# ML estimates for real and hypothetical materials

formula  symmetry  case  functional  remark  result
In0.5Ga0.5As/GaAs on InP(001)  -  -  ML-HSE06 + SOC  this method failed a lab check  conduction band lineup (GaAs measured from In$_{0.5}$Ga$_{0.5}$As) 0.2 eV
YGa2As2  I4/mmm  (103) surface  ML-r²SCAN  -  E$_{vac}$ − E$_{F}$ 4.1 eV
C30H22N6  P-1  -  ML-r2SCAN+rVV10  -  heat of formation 0.1 eV per atom
Al$_{11}$Ga$_{6}$W  Cmmm, no. 65  -  ML-r²SCAN  -  plasma frequency 5.0 eV
ZnSTe (Te content 6.25%)/GaAs$_{0.0625}$P$_{0.4375}$Sb$_{0.5}$ heterostructure, strained to GaAs (110)  -  -  ML-HSE06 + SOC  this method failed a lab check  valence band lineup (ZnS$_{0.9375}$Te$_{0.0625}$ measured from GaAs$_{0.0625}$P$_{0.4375}$Sb$_{0.5}$) -1.5 eV
BBaLaO$_{3}$Se$_{3}$  P2$_{1}$/m, no. 11  Se vacancy (VSe)  ML-DD-RSH-CAM  further charges may be stable  acceptor level (0/−) above E$_{v}$ 2.3 eV
crystalline Pt$_{3}$Pb in contact with ZrO$_{2}$, with 4.5 O/nm² at the interface  -  -  ML-r²SCAN  a learned potential made the glass; this method failed a lab check  effective metal work function 5.6 eV
Br$_{5}$Pb$_{2}$Tl  I4/mcm, no. 140  (110) surface  ML-r²SCAN  -  surface energy σ 0.2 J/m²
Mo$_{3}$Si on AlN(0001)  -  -  ML-r²SCAN  -  interfacial energy σ 2.6 J/m²
LaOPPt  C2/m, no. 12  O diffusion via vacancies, path: the easiest  ML-r2SCAN on a learned potential's paths  -  diffusion barrier 1.5 eV
Ti$_{17}$Y$_{2}$  R-3m, no. 166  -  ML-r²SCAN  -  K$_{0}$ 95 GPa
2L-Nb$_{3}$WSe$_{8}$  -  -  ML-r2SCAN+rVV10  this method failed a lab check  work of separation 0.37 J/m²